## V (vanadium metal) (space group Im-3m), Ag in dilute solid solution
ML-DFT (r2SCAN) results
solution energy referenced to the solute's elemental chemical potential: 1.0 eV

## Mo (molybdenum), Cr in dilute solid solution
ML-DFT (r2SCAN) results
solution energy referenced to the solute's elemental chemical potential: 0.2 eV

## Zr (zirconium) (space group P6_3/mmc), Ga in dilute solid solution
ML-DFT (r2SCAN) results
solution energy referenced to the solute's elemental chemical potential: -0.9 eV

## Sc (scandium) (space group Fm-3m), Ag in dilute solid solution
ML-DFT (r2SCAN) results
solution energy referenced to the solute's elemental chemical potential: -0.2 eV

## Mn (elemental manganese) (space group P6_3/mmc), Al in dilute solid solution
ML-DFT (r2SCAN) results
solution energy referenced to the solute's elemental chemical potential: -0.7 eV

## W (wolfram), V in dilute solid solution
ML-DFT (r2SCAN) results
solution energy referenced to the solute's elemental chemical potential: -0.4 eV

## Bi (elemental bismuth) (space group R-3m), Ru in dilute solid solution
ML-r2SCAN+rVV10 results
solution energy referenced to the solute's elemental chemical potential: 2.4 eV

## Pd (palladium) (space group P6_3/mmc), Sc in dilute solid solution
ML-DFT (r2SCAN) results
solution energy referenced to the solute's elemental chemical potential: -3.7 eV

## Au (gold), Ge in dilute solid solution
ML-DFT (r2SCAN) results
solution energy referenced to the solute's elemental chemical potential: 0.6 eV

## β-calcium metal, Mn in dilute solid solution
ML-DFT (r2SCAN) results
solution energy referenced to the solute's elemental chemical potential: 0.7 eV

## Pt (platinum), Mn in dilute solid solution
ML-DFT (r2SCAN) results
solution energy referenced to the solute's elemental chemical potential: -2.2 eV

## face-centered cubic elemental cadmium, Ti in dilute solid solution
ML-DFT (r2SCAN) results
solution energy referenced to the solute's elemental chemical potential: 0.6 eV

## Ru (elemental ruthenium) (space group P6_3/mmc), Pt in dilute solid solution
ML-DFT (r2SCAN) results
solution energy referenced to the solute's elemental chemical potential: 0.1 eV